Surrogate-model predictions

Q: What does ML-predicted r2SCAN+rVV10 give for cubic C(111) covered by CrB(111) (remark: this method failed a lab check: work of separation)?
A: The work of separation is 4.8 J/m².